| compound | space group | theory | remark | result |
|---|---|---|---|---|
| Ru<sub>4</sub>ScLaB<sub>4</sub> | P4/mmm | ML-DFT-r2SCAN | - | dielectric loss factor ε″ at 633 nm wavelength 16.2 |
| CaY3Mn4Si4 | P4mm | ML-DFT-r2SCAN | - | maximum ρλ over the transport axes 112 ×10⁻¹⁶ Ω m² |
| Na2PbIr2S6 | C2/m | ML-DFT-r2SCAN | - | predicted band gap including spin-orbit coupling 1.39 eV |
| amorphous Hf73B22Al5 oxynitride with 27% N | - | ML-r²SCAN+rVV10 | a learned potential made the glass | avg. CN of cations 5.48 |